# Neural-network predictions (not first-principles results)

Q: What does ML-r²SCAN+U give for LaScO₃ (lanthanum scandate) (R3̄c)?
A: The hole mass parallel to the c-axis is 1.29 m_0.

Q: What does ML-DFT (r2SCAN) give for ordered PbSe₀.₅S₀.₅ (Cm)?
A: The hole mass parallel to the c-axis is 0.253 m_0.

Task: estimate the ML-r²SCAN+rVV10 result for Cs₆K₂BaPd₃Br₁₂F₄ (Amm2).
Answer: hole mass parallel to the c-axis 12.2 m_0

Task: estimate the ML-r²SCAN+rVV10 result for BaAl2Se4 (I-4).
Answer: hole mass parallel to the c-axis 1.86 m_0

Task: estimate the ML-r²SCAN+U result for MgMnF₆ (P3̄1c).
Answer: hole mass parallel to the c-axis 7.9 m_0

Q: What does ML-r²SCAN+rVV10 give for CaSnSeS (P63mc)?
A: The hole mass parallel to the c-axis is 0.150 m_0.

Q: What does ML-r²SCAN+rVV10 give for PtHfTeSe₆ (Pm)?
A: The hole mass parallel to the c-axis is 0.82 m_0.

Task: estimate the ML-r²SCAN+rVV10 result for RbPbLaBr₆ (P3̄1c).
Answer: hole mass parallel to the c-axis 12.6 m_0